Compound  Symmetry  Case  Functional  Remark  Result
La2SnBi2WO10  P-1  (1-10) surface  ML-r2SCAN+rVV10  -  γ_surf 0.58 J/m²
C7H6ClFN2S  P-1  -  ML-r2SCAN+rVV10  without LO-TO splitting  highest Γ-point phonon frequency 3137 cm⁻¹
Ba3La2O5Te  P4/mmm  (110) surface plane, from the bulk band edges  ML-HSE  -  ionization potential 3.67 eV
Nd9Nb2V6Te28  P1  (100) surface plane  ML-RPBE  -  H adsorption energy (RPBE) -0.01 eV
PrY2H3Br4Cl2  P2/c  -  ML-r2SCAN+rVV10  4f levels left out  predicted band gap E_g 3.77 eV
PbTe2  Pa-3  -  ML-r²SCAN  -  compression modulus 29.7 GPa
SrTiO3/BaZr0.5Ti0.5O3 interface on BaZr0.75Sn0.25O3(001)  -  -  an ML model of a dielectric-dependent hybrid with spin–orbit coupling  this method failed a lab check  valence band offset of SrTiO3 with respect to BaZr0.5Ti0.5O3 0.44 eV
monolayer α-In2Se3 (octahedral In down) on W(110)  -  -  ML-r2SCAN+rVV10  -  unrelaxed work of separation W_sep 5.17 J/m²